# Surrogate-model predictions for real and hypothetical materials

Calculations on the Sn_Ti + Ti_Sn antisite pair in orthorhombic SnTiCo2 (Cmcm, orthorhombic) (charge: 0) with ML-r2SCAN meta-GGA yield a defect formation energy E_form of a closely spaced antisite pair of 1.9 eV. With ML-HSE06 hybrid DFT, we obtain for the O_Si defect in hexagonal AgCe3SiS7 (P63, hexagonal) (remark: further charges may be stable) a trap level Et − Ev (1+/0) of 0.7 eV. With ML-r²SCAN+rVV10, we obtain for a-Ga0.2Ta0.17Se0.63 (remark: a learned potential made the glass) a modulus of elasticity of 36 GPa. Calculations on Ti2Cu3 on AlN(0001) with ML-r²SCAN with HSE06 band edges (remark: this method failed a lab check) yield a Schottky barrier height for electrons of 2.8 eV. With ML-RPBE, we obtain for a cubic Zn4RhCa(311) slab (F-43m, cubic) an adsorption energy of atomic oxygen at the GGA-RPBE level of -0.7 eV. With ML-r²SCAN with HSE06's shift, we obtain for a-Ge0.34Sb0.09Se0.57 (remark: a learned potential made the glass; this method failed a lab check) an estimated Tauc gap energy ET of 1.2 eV. Calculations on the V_O^× defect in monoclinic SnBa3O5 (C2, monoclinic) (O-rich limit) with ML-r2SCAN meta-GGA yield a formation energy E_f of 3.8 eV. Calculations on a-Sr0.72Sn0.28O1.28 with ML-r²SCAN+rVV10 (remark: a learned potential made the glass) yield a modulus of elasticity of 64 GPa.